* tetragonal TlMnVO4 (space group I-4c2, No. 120): ML-r2SCAN electronic contribution to the dielectric constant 4.50
* orthorhombic BaGa2Al2O7 (space group Cmcm, No. 63): ML-HSE06 electronic contribution to the dielectric constant 2.85
* monoclinic Ba3Ti3Ge8O25 (space group C2/m, No. 12): ML-r2SCAN electronic contribution to the dielectric constant 3.75
* orthorhombic HgZn2Se2S (space group Cmc2_1, No. 36): ML-r2SCAN high-frequency dielectric constant ε_∞ (r2SCAN) 7.08
* VO2Cl (space group P1): ML-r2SCAN high-frequency dielectric constant ε_∞ (r2SCAN) 4.79
* MgMoO4 (space group Cmcm): ML-HSE06 electronic contribution to the dielectric constant 3.15
* monoclinic Ni2V4O9 (space group C2/c, No. 15): ML-HSE06 electronic contribution to the dielectric constant 6.79
* triclinic ordered In1.5Ga1.5SbSe3 (space group P-1, No. 2): ML-r2SCAN and r2SCAN+rVV10 electronic contribution to the dielectric constant 8.7
* trigonal CuSb4Ir2W2O16 (space group P321, No. 150): ML-HSE06 electronic contribution to the dielectric constant 5.70
* triclinic Gd3SbO7 (space group P-1, No. 2): ML-HSE06 electronic contribution to the dielectric constant 3.88
* Zr3Si2Te3Mo18S24 (space group C2/c): ML-HSE06 electronic contribution to the dielectric constant 12.1
* monoclinic Sr2V2PdPtO12 (space group Pm, No. 6): ML-r2SCAN and HSE06 electronic contribution to the dielectric constant 5.61